ML-HSE06 gives tetragonal FeBa2SiO5F (No. 99) a formation energy per atom of -2.87 eV atom⁻¹.